Estimates, from a fitted model

For each compound: ML-estimated bandgap [eV]; ML-estimated temperature of fusion [kelvins]; ML-estimated thermal conductivity [W m⁻¹ K⁻¹]
KYS₁.₇Se₀.₃ 3.69, 1794, 2.97
BaI0.8Br1.2 5.73, 1060, 0.78
CoAs₂PbO₇ 2.97, 1223, 1.99
Ga0.2Zn0.8C2N2 5.33, 667, 2.74
monoclinic Li₂Al₁.₄In₀.₆SiSe₆ (Cc) 3.09, 1122, 1.40
CsLa₂In₂Cu₃Se₆ 1.44, 1269, 0.69
Mg₂BN₂Br 4.56, 1450, 4.96
Cs₄Pt₀.₉₆Ti₀.₀₄O₄ 1.60, 960, 0.78
Ge2Sb2Te4Mo2Se5 0.61, 1009, 0.87
Al₀.₉Ga₀.₁As 2.25, 1722, 22.4
orthorhombic Ba₀.₇₅Ge₀.₂₅Se (Pnma) 2.31, 1518, 0.82
Ba2MnO4 1.39, 1761, 1.65
Na₀.₁₈K₀.₈₂AsSe₂ 1.92, 712, 0.78
Sr₀.₉Ca₀.₁SnGeO₅ 4.33, 1776, 2.76
MgCu₃O₄ 1.26, 1539, 6.0
Ca4InAgSe6 2.21, 1472, 0.72